- junction between InₓGa₁₋ₓN (x = 0.1875) and In₀.₁₂₅Al₀.₃₇₅Ga₀.₅N grown on Al₀.₁₈₇₅Ga₀.₈₁₂₅N(0001): ML-HSE06 + spin-orbit coupling (remark: this method failed a lab check) conduction band offset of In₀.₁₂₅Al₀.₃₇₅Ga₀.₅N with respect to In₀.₁₈₇₅Ga₀.₈₁₂₅N 0.6 eV
- AcLaY2Cl4O4 [Pmm2], at 300 K: ML-r2SCAN meta-GGA lattice thermal conductivity κ_l in the absence of isotopic disorder 3.2 W m-1 K-1
- hexagonal Ru [P6₃/mmc], dilute Mn solute: ML-r2SCAN meta-GGA solution energy E_sol (elemental solute reference) 0.1 eV
- FeZrI6 [P-31m]: ML-r2SCAN+rVV10 and HSE06 ε(0) 9